# Machine-learning estimates for materials that may not exist (not calculations)

[ML-r2SCAN+rVV10] Ba5Ta4O15(0001) [P-3m1] with a Si(100) [Fd-3m] overlayer: interface dipole = 1.36 eV
[ML-r2SCAN+rVV10] I-42d CdSiAs2(101) on I-4m2 KGa3(112): interface dipole = 0.88 eV
[ML-r2SCAN+rVV10] WO3(001) [P4/nmm] with an Ag2F(10-10) [P-3m1] overlayer, lattice match 2: interface dipole = -1.48 eV
[ML-r2SCAN+rVV10] GeTe(110) [Fm-3m] with a RuO2(110) [P42/mnm] overlayer, lattice match 3: interface dipole = 0.82 eV
[ML-r2SCAN+rVV10] Fm-3m Co2FeAl(110) on I-42m Ag2ZnSnS4(001): interface dipole = 0.16 eV
[ML-r2SCAN+rVV10] Pm-3m YbPd(111) on C2/m Ga4GeO8(001): interface dipole = -1.97 eV
[ML-r2SCAN+rVV10] KBr(100) [Fm-3m] with a La2SiO5(100) [P21/c] overlayer: interface dipole = -0.37 eV
[ML-r2SCAN+rVV10] Sr3As4(010) [Fdd2] with an Ag2SO4(011) [Fddd] overlayer: interface dipole = 0.98 eV
[ML-r2SCAN+rVV10] PbSe(110) [Fm-3m] with a MgAl2O4(111) [Fd-3m] overlayer: interface dipole = -1.89 eV
[ML-r2SCAN+rVV10] SrS2(112) [I4/mcm] with a WB2(0001) [P63/mmc] overlayer, lattice match 2: interface dipole = 1.77 eV
[ML-r2SCAN+rVV10] Pnma YScO3(100) on Pca21 HfO2(210): interface dipole = -0.57 eV
[ML-r2SCAN+rVV10] Cmc21 Cs2S3(010) on Fm-3m GeTe(111): interface dipole = -1.91 eV
[ML-r2SCAN+rVV10] SmSF(001) [P4/nmm] with a Xe(100) [Fm-3m] overlayer: interface dipole = -0.33 eV
[ML-r2SCAN+rVV10] Cu2CdGeS4(010) [Pmn21] with a TaB2(0001) [P6/mmm] overlayer: interface dipole = -0.01 eV
[ML-r2SCAN+rVV10] Fm-3m BaS(100) on P21/c Ba2Bi2O5(10-1): interface dipole = 0.67 eV
[ML-r2SCAN+rVV10] Pm-3n V3Ge(100) on Pnma Ca3AsN(100): interface dipole = 2.50 eV
[ML-r2SCAN+rVV10] Ge(110) [Fd-3m] with a RuS2(100) [Pa-3] overlayer, lattice match 4: interface dipole = 0.01 eV
[ML-r2SCAN+rVV10] CaNb2O6(100) [Pbcn] with a Re(10-10) [P63/mmc] overlayer: interface dipole = 3.82 eV
[ML-r2SCAN+rVV10] Lu2WO6(100) [P2/c] with an AgScSe2(10-12) [P-3m1] overlayer: interface dipole = 1.33 eV
[ML-r2SCAN+rVV10] CaHBr(001) [P4/nmm] with a BaTiO3(11-20) [R3m] overlayer: interface dipole = -0.06 eV
[ML-r2SCAN+rVV10] CdCN2(01-12) [R-3m] with a K2Se(111) [Fm-3m] overlayer: interface dipole = -1.45 eV
[ML-r2SCAN+rVV10] SrS(100) [Fm-3m] with a RbTmO2(10-14) [R-3m] overlayer: interface dipole = -1.21 eV
[ML-r2SCAN+rVV10] BiOBr(001) [P4/nmm] with an Al2O3(100) [C2/m] overlayer: interface dipole = 0.18 eV
[ML-r2SCAN+rVV10] AlAs(110) [F-43m] with an Ag2BaGeS4(110) [I-42m] overlayer: interface dipole = -0.67 eV